Approximate values: calculated results with some random noise added.

The table lists the approximate r2SCAN meta-GGA E(d = 4.5 Å) − E(nearest pair) for q = 0 (lowest found) for B(Ga)-In(Ga) in wurtzite GaN as about -0.13 eV.
What does approximate HSE06 hybrid DFT give for the pairing energy for N(O)^{••••} + Zn(Ga)^{×} → (N(O)–Zn(Ga))^{••••} (positive = bound) of N(O)-Zn(Ga) in ZnGaInO4 (P2/m, no. 10, an ordered alloy) (remark: the host may rearrange around N_O–Zn_Ga(+4); N_O–Zn_Ga(+4) may not be converged; N_O(+4) may not be converged)? about 1.75 eV.
Checked the approximate HSE06 hybrid DFT pairing energy for neutral defects (positive = bound) for La(Ca)-F(i) in alpha-CaF2 and got about 7.7 eV.
At the approximate r2SCAN meta-GGA level, the Em (3D, upper bound) for copper diffusing interstitially in polar orthorhombic HfO2 (Pca21, no. 29, q = +1) is 2.49 eV.
With approximate r2SCAN meta-GGA, the free energy of grain boundary segregation for strontium in molybdenum at 800 K is -2.11 eV.
The approximate HSE06 hybrid DFT data give the pairing energy for neutral defects (positive = bound) for Ge(Si)-Pt(Si) in Si-I as 0.28 eV.
The approximate r2SCAN meta-GGA data give the (0/-1) CTL above the VBM for V(W)-H(i) in 2H-WS2 as 0.1 eV.
For V(O)-mediated C(O) diffusion in α-quartz SiO2 (P3221, no. 154, q = -2) (remark: The r2SCAN search in the smaller supercell gave a path whose top lies 0.4 eV above this path's highest saddle in that same cell; In r2SCAN a form with the empty site further from the guest, or the host further rearranged, lies up to 0.8 eV below the lowest compact form; The r2SCAN search in 72 sites also met a path whose top is at only about 4.2 eV; The lowest form's or the saddle's largest moves, in the smaller cell and then in HSE06, add up to over 0.8 Å, so HSE06's value is less sure), we find the approximate r2SCAN meta-GGA energy of the highest saddle point for an impurity jump to be about 4.62 eV.
The approximate r²SCAN+rVV10 with HSE06 band edges result for the CBM of K2S relative to Ca2Al2O5 of the antifluorite K2S(110)/brownmillerite Ca2Al2O5(010) interface is -1.2 eV.
The predicted metastable (+2/+1) CTL below the CBM for As(Si)-Cl(i) in Si-I, using approximate HSE06 hybrid DFT, is about 1.10 eV.
With exchange and correlation described by approximate r²SCAN (Ansatz, on VASP's structure), the ΔSBH for electrons for substitutional Ga on Si site 1 (4 Ti and 3 Si neighbors) in the film of the amorphous Ti0.50Si0.50/Si contact (sample 3) is about -0.04 eV.
System: TiSi deposited on CdZnTe2(110) (remark: this method failed a lab check: a barrier's change between two contacts on one III–V crystal; this method failed a lab check: a barrier's change between two nitrides or other such compounds on Si or Ge); functional: approximate r²SCAN with HSE06 band edges; n-type barrier height: about 0.8 eV.
Entry for P on Si's site next to interstitial H in 4H-SiC (P63mc): approximate HSE06 hybrid DFT (+2/0) CTL above the VBM = about 0.92 eV.
We report the approximate r2SCAN meta-GGA (-1/-3) CTL above the VBM for Al(Hf)-Mg(Hf) in monoclinic HfO2 (P21/c, no. 14) (remark: the host may rearrange around Al_Hf–Mg_Hf(-1)) as 1.1 eV.
